Estimated by a model fitted to DFT

| Compound | Space group | Case | Functional | Remark | Result |
|---|---|---|---|---|---|
| monoclinic HfO₄Zr | Pc | copper–silicon defect pair (Cu_Hf–Si_Hf), chemically ordered alloy | estimated HSE06 | shallow levels aren't counted | trap level Et − Ev (0/1-) 1.09 eV |
| A-type La₂O₃ | - | titanium–oxygen defect pair (Ti_La–Oᵢ) | estimated HSE06 | shallow levels aren't counted | trap level Et − Ev (2-/3-) 4.66 eV |
| monoclinic HfO₂ | - | iodine–tungsten defect pair (I_O–W_Hf) | ML-HSE06 | - | binding energy Eb (positive = bound) for Fermi energy at mid-gap 0.23 eV |
| cubic O₃Sc₂ | - | fluorine–yttrium defect pair (F_O–Y_Sc) | estimated HSE06 | - | binding energy Eb (positive = bound) for F_O• + Y_Sc× ⇌ (F_O-Y_Sc)• 0.1 eV |
| Mo | - | diffusion of the B_Mo-V_Mo complex | ML-estimated r²SCAN | - | migration barrier 1.4 eV |
| β-Ga2O3 | C2/m | Lu on Ga's site next to Mo on Ga's site | estimated HSE06 | - | binding energy Eb (positive = bound) for Lu_Ga× + Mo_Ga• ⇌ (Lu_Ga-Mo_Ga)• 0.05 eV |
| Cu2O | Pn-3m | Ge migration by the interstitial mechanism, cuprite, charge +2 | ML-estimated r²SCAN | - | migration barrier 0.69 eV |
| 4H-SiC | P63mc | interstitial K next to interstitial vanadium (V, which isn't a vacancy) | ML-predicted HSE06 | shallow levels aren't counted | trap level Et − Ev (2+/1+) 1.78 eV |
| Si | - | aluminum–zinc defect pair (Al_Si–Zn_Si) | surrogate HSE06 | shallow levels aren't counted | trap level Et − Ev (0/1-) 0.28 eV |
| sinoite (N₂OSi₂) | - | lithium–hydrogen defect pair (Li_Si–Hᵢ) | estimated HSE06 | - | binding energy Eb (positive = bound) for neutral pair from neutral constituents 5.48 eV |
| sapphire (Al₂O₃) | - | nickel–vacancy defect pair (Ni_Al–V_O) | ML-predicted HSE06 | - | binding energy Eb (positive = bound) for neutral pair from neutral constituents 3.45 eV |
| InGaZnO4 | P2/m | P on Zn's site next to Sn on Zn's site, an ordered alloy | ML-predicted HSE06 | shallow levels aren't counted | trap level Et − Ev (3+/1+) 2.75 eV |